Compound & Theory & Remark & Effective work function [eV] \\
\hline
SiO2/TiTl interface & ML-r²SCAN & a learned potential made the glass; this method failed a lab check & 4.0 \\
ZrO2/Zr3Ca interface & ML-r²SCAN & a learned potential made the glass; this method failed a lab check & 3.6 \\
crystalline HfCdN2 on amorphous Al2O3 & ML-r²SCAN & a learned potential made the glass; this method failed a lab check & 4.1 \\
Sc3Ti on amorphous HfO2 with 2 O/nm² between them & ML-r²SCAN & a learned potential made the glass; this method failed a lab check & 3.4 \\
HfO2/OsTi interface, with 2 O/nm² at the interface & ML-r²SCAN & a learned potential made the glass; this method failed a lab check & 4.0 \\
ZrO2/Fe3Si interface & ML-r²SCAN & a learned potential made the glass; this method failed a lab check & 4.3 \\
SiO2/Sb3Hf interface & ML-r²SCAN & a learned potential made the glass; this method failed a lab check & 4.4 \\
HfSiO4/Tc3Ti interface & ML-r²SCAN & a learned potential made the glass; this method failed a lab check & 4.2 \\
Al2O3/crystalline ReZr interface & ML-r²SCAN & a learned potential made the glass; this method failed a lab check & 3.7 \\
Al2O3/Mg3La interface & ML-r²SCAN & a learned potential made the glass; this method failed a lab check & 3.4 \\
Zr3La on amorphous ZrO2 & ML-r²SCAN & a learned potential made the glass; this method failed a lab check & 3.6 \\
crystalline WZrN2 on amorphous HfO2 & ML-r²SCAN & a learned potential made the glass; this method failed a lab check & 4.4 \\